Neural-network predictions for known or invented materials (not simulated directly)

With ML-r2SCAN+rVV10, we obtain for Pr2HfS5 [Pnma] a density of 5.9 g cm⁻³.
With ML-r2SCAN, we obtain for Hg2OScZn [P4/mmm, tetragonal] a mean atomic volume of 18 Å3/atom.
With ML-r2SCAN, we obtain for B2ErPdPt [P4/mmm, tetragonal] an E of 181 GPa.
Calculations on Ba6Co3FeO12 [P1, triclinic] with ML-r2SCAN+U shifted to the HSE06 gap yield a direct contribution to the absorption coefficient at 589 nm of 0 per μm.
With ML-HSE06, we obtain for As8Sb6Si8Sn9 [P312, trigonal] an estimated minimum direct band gap of 0.7 eV.
Calculations on Y3Ti3Co9Si2 [P-62m] with ML-r2SCAN yield an αs (opaque sample) of 43 %.
Calculations on Cr2GdO8RbTl2 [C2, monoclinic] with ML-r2SCAN+U yield an energy separation to the next conduction band of the same spin of 0.5 eV.
With ML-r2SCAN+rVV10 shifted to the HSE06 gap, we obtain for LaRb2S4Sc [P-3m1, trigonal] a refractive index at 589 nm (E ⊥ c) of 2.3.